Crystal & Space group & Method & Remark & Bandgap (r2SCAN, SOC not included) [eV] \\
\hline
Ca2Pr6Si6O23 & P21/m & ML-r2SCAN & 4f levels left out & 5.3 \\
BiPtF7 & P21/c & ML-r2SCAN & - & 2.5 \\